Properties predicted by machine learning for known or invented materials (not calculations)

When ZnGa₂Se₄(100) covered by Pa(110) is calculated with ML-r2SCAN+rVV10 (remark: this method failed a lab check), the interfacial work of separation is 1.69 J m-2.

When Fm-3m ScB12(111) on R-3m LaCuO2(11-20), fit 4 is calculated with ML-r2SCAN+rVV10 (remark: this method failed a lab check), the interfacial work of separation is 1.79 J m-2.

We ran ML-r2SCAN+rVV10 on InN(10-10) covered by CuSe₂(010) (remark: this method failed a lab check) and found that its interfacial work of separation is 1.20 J m-2.

When IrF₃(01-12) covered by TiN(100) is calculated with ML-r2SCAN+rVV10 (remark: this method failed a lab check), the interfacial work of separation is 2.10 J m-2.

When CaGa₄O₇(20-1) covered by V(110) is calculated with ML-r2SCAN+rVV10 (remark: this method failed a lab check), the interfacial work of separation is 2.69 J m-2.

When Pm-3m SrTiO3(100) on Pm-3m HoTl(100) is calculated with ML-r2SCAN+rVV10 (remark: this method failed a lab check), the interfacial work of separation is 3.57 J m-2.

We ran ML-r2SCAN+rVV10 on Li₂S(110) covered by MgBr₂(0001) (remark: this method failed a lab check) and found that its interfacial work of separation is 0.17 J m-2.

We ran ML-r2SCAN+rVV10 on AgGaS₂(110) covered by Nb₂AlC(0001) (remark: this method failed a lab check) and found that its interfacial work of separation is 2.95 J m-2.